Surrogate-model predictions (not simulated directly).

| Crystal | Functional | Remark | Result |
|---|---|---|---|
| interface of BiScO3 with Ba0.5Pb0.5TiO3, strained to LaGaO3 (001) | an ML model of a dielectric-dependent hybrid + spin-orbit coupling | this method failed a lab check | conduction band offset Ec(Ba0.5Pb0.5TiO3) − Ec(BiScO3) -1.11 eV |
| β-Al0.5In0.5GaO3/β-Ga2O3 on β-Al0.5Ga1.5O3(001) | an ML model of a dielectric-dependent hybrid + spin-orbit coupling | this method failed a lab check | conduction band offset Ec(β-Ga2O3) − Ec(β-Al0.5In0.5GaO3) 0.10 eV |
| interface of CaZr0.5Sn0.5O3 with CaSnO3, strained to BaSn0.5Ti0.5O3 (001) | an ML model of a dielectric-dependent hybrid + spin-orbit coupling | this method failed a lab check | conduction band offset Ec(CaSnO3) − Ec(CaZr0.5Sn0.5O3) -2.14 eV |
| K0.5Ag0.5NbO3/Ba0.5Sr0.5Zr0.25Ti0.75O3 on BaTiO3(001) | an ML model of a dielectric-dependent hybrid + spin-orbit coupling | this method failed a lab check | conduction band offset Ec(Ba0.5Sr0.5Zr0.25Ti0.75O3) − Ec(K0.5Ag0.5NbO3) 0.50 eV |
| interface of β-Al1.25In0.5Ga0.25O3 with β-AlIn0.5Ga0.5O3, strained to β-Ga2O3 (001) | an ML model of a dielectric-dependent hybrid + spin-orbit coupling | this method failed a lab check | conduction band offset Ec(β-AlIn0.5Ga0.5O3) − Ec(β-Al1.25In0.5Ga0.25O3) -0.31 eV |
| interface of Ba0.5Ca0.5ZrO3 with La0.5Bi0.5In0.5Y0.5O3, strained to LaAl0.25Sc0.75O3 (001) | an ML model of a dielectric-dependent hybrid + spin-orbit coupling | this method failed a lab check | conduction band offset Ec(La0.5Bi0.5In0.5Y0.5O3) − Ec(Ba0.5Ca0.5ZrO3) -0.12 eV |
| interface of β-Al0.5Ga1.5O3 with β-Al1.25Ga0.75O3, strained to β-Al0.5Ga1.5O3 (−201) | an ML model of a dielectric-dependent hybrid + spin-orbit coupling | this method failed a lab check | conduction band offset Ec(β-Al1.25Ga0.75O3) − Ec(β-Al0.5Ga1.5O3) 0.71 eV |
| LaScO3/Ba0.5Pb0.5HfO3 on BaSnO3(001) | an ML model of a dielectric-dependent hybrid + spin-orbit coupling | this method failed a lab check | conduction band offset Ec(Ba0.5Pb0.5HfO3) − Ec(LaScO3) -1.23 eV |
| interface of β-Al0.75In0.5Ga0.75O3 with β-Al1.5Ga0.5O3, strained to β-Al0.75In0.5Ga0.75O3 (010) | an ML model of a dielectric-dependent hybrid + spin-orbit coupling | this method failed a lab check | conduction band offset Ec(β-Al1.5Ga0.5O3) − Ec(β-Al0.75In0.5Ga0.75O3) 1.34 eV |
| interface of β-Al0.75In0.25GaO3 with β-Al1.25In0.5Ga0.25O3, strained to β-Al0.75In0.5Ga0.75O3 (−201) | an ML model of a dielectric-dependent hybrid + spin-orbit coupling | this method failed a lab check | conduction band offset Ec(β-Al1.25In0.5Ga0.25O3) − Ec(β-Al0.75In0.25GaO3) 0.19 eV |
| interface of β-Al1.25In0.5Ga0.25O3 with β-AlIn0.5Ga0.5O3, strained to β-Al0.25Ga1.75O3 (010) | an ML model of a dielectric-dependent hybrid + spin-orbit coupling | this method failed a lab check | conduction band offset Ec(β-AlIn0.5Ga0.5O3) − Ec(β-Al1.25In0.5Ga0.25O3) -0.38 eV |
| interface of PbHfO3 with SrZrO3, strained to Sr0.5Pb0.5Hf0.75Ti0.25O3 (001) | an ML model of a dielectric-dependent hybrid + spin-orbit coupling | this method failed a lab check | conduction band offset Ec(SrZrO3) − Ec(PbHfO3) 1.26 eV |